At the ML-hybrid DFT (HSE06) level, a carbon-for-oxygen substitution in P₄ON₆ in #58 (remark: further charges may be stable) shows a (+1/0) thermodynamic transition level below the conduction band edge of 5.31 eV.
At the ML-hybrid DFT (HSE06) level, the nitrogen self-interstitial in Lu₂GaN₃ in #36 (remark: further charges may be stable) shows a (+1/0) thermodynamic transition level below the conduction band edge of 1.90 eV.
According to ML-r2SCAN with HSE06 band edges, a silver-for-oxygen substitution in GeSi₇O₁₆ in #71 (remark: further charges may be stable) has a (+1/0) thermodynamic transition level below the conduction band edge of 3.19 eV.
At the ML-hybrid DFT (HSE06) level, a chlorine-for-sulfur substitution in YCuS₂ in #14 (remark: further charges may be stable) shows a (+1/0) thermodynamic transition level below the conduction band edge of 0.00 eV.
According to ML-hybrid DFT (HSE06), a hafnium-for-copper substitution in CuSbS₂ (copper antimony disulfide) in #62 (remark: further charges may be stable) has a (+1/0) thermodynamic transition level below the conduction band edge of 0.22 eV.
According to ML-hybrid DFT (HSE06), a hydrogen interstitial in CdSe (cadmium selenide) in #186 (remark: further charges may be stable) has a (+1/0) thermodynamic transition level below the conduction band edge of 0.00 eV.
At the ML-r2SCAN with HSE06 band edges level, a chlorine-for-sulfur substitution in arsenopyrite-type FeSbS (remark: further charges may be stable) shows a (+1/0) thermodynamic transition level below the conduction band edge of 0.67 eV.
According to ML-hybrid DFT (HSE06), a rhenium-for-niobium substitution in K₃NbSe₄ in #62 (remark: further charges may be stable) has a (+1/0) thermodynamic transition level below the conduction band edge of 1.57 eV.
At the ML-r2SCAN with HSE06 band edges level, a tantalum-for-zirconium substitution in Zr₃GeO₈ in #121 (remark: further charges may be stable) shows a (+1/0) thermodynamic transition level below the conduction band edge of 1.35 eV.
According to ML-r2SCAN with HSE06 band edges, a zirconium-for-yttrium substitution in Y₂Ge₂O₇ (yttrium pyrogermanate) in #227 (remark: further charges may be stable) has a (+1/0) thermodynamic transition level below the conduction band edge of 0.55 eV.
At the ML-r2SCAN with HSE06 band edges level, a zinc-on-strontium antisite defect in SrZn₂(PaO₄)₂ in #14 (remark: further charges may be stable) shows a (+1/0) thermodynamic transition level below the conduction band edge of 3.88 eV.
According to ML-hybrid DFT (HSE06), N on Se's site in TlPt2Se3 in P-3m1 (remark: further charges may be stable) has a (+1/0) thermodynamic transition level below the conduction band edge of 1.06 eV.
According to ML-r2SCAN+rVV10 with HSE06 band edges, a lanthanum-for-mercury substitution in HgCdTeSe in #160 (remark: further charges may be stable) has a (+1/0) thermodynamic transition level below the conduction band edge of 0.00 eV.
According to ML-r2SCAN+rVV10 with HSE06 band edges, a tin-for-indium substitution in In₂MoO₄(TeO₃)₂ in #14 (remark: further charges may be stable) has a (+1/0) thermodynamic transition level below the conduction band edge of 0.88 eV.
According to ML-r2SCAN+rVV10 with HSE06 band edges, the niobium self-interstitial in Cu₃NbO₄ in #215 (remark: further charges may be stable) has a (+1/0) thermodynamic transition level below the conduction band edge of 0.66 eV.
According to ML-r2SCAN with HSE06 band edges, a tin-for-indium substitution in HgInS₂ in #33 (remark: further charges may be stable) has a (+1/0) thermodynamic transition level below the conduction band edge of 0.06 eV.
At the ML-r2SCAN with HSE06 band edges level, Ga vacancy in BaGa(TlO3)F2 in P63/m (remark: further charges may be stable) shows a (+1/0) thermodynamic transition level below the conduction band edge of 2.01 eV.
According to ML-r2SCAN with HSE06 band edges, the silicon self-interstitial in Ga₂SiO₅ in #11 (remark: further charges may be stable) has a (+1/0) thermodynamic transition level below the conduction band edge of 1.06 eV.
At the ML-r2SCAN with HSE06 band edges level, a chlorine-for-fluorine substitution in elpasolite Rb₂NaHoF₆ (remark: further charges may be stable; 4f levels left out) shows a (+1/0) thermodynamic transition level below the conduction band edge of 7.21 eV.
At the ML-r2SCAN with HSE06 band edges level, the scandium self-interstitial in Rb₂GdScO₄ in #162 (remark: further charges may be stable) shows a (+1/0) thermodynamic transition level below the conduction band edge of 0.46 eV.
At the ML-r2SCAN with HSE06 band edges level, iron on a lattice site in Si (silicon) in #194 (remark: further charges may be stable) shows a (+1/0) thermodynamic transition level below the conduction band edge of 0.88 eV.
At the ML-hybrid DFT (HSE06) level, Sn on Bi's site in BiCuO2 in P21/m (remark: further charges may be stable) shows a (+1/0) thermodynamic transition level below the conduction band edge of 0.72 eV.
According to ML-hybrid DFT (HSE06), an iodine-for-oxygen substitution in Au₂(SO₃)₂(SO₄) in #36 (remark: further charges may be stable) has a (+1/0) thermodynamic transition level below the conduction band edge of 1.00 eV.
At the ML-r2SCAN with HSE06 band edges level, a magnesium-for-copper substitution in CuGaSeS in #24 (remark: further charges may be stable) shows a (+1/0) thermodynamic transition level below the conduction band edge of 0.01 eV.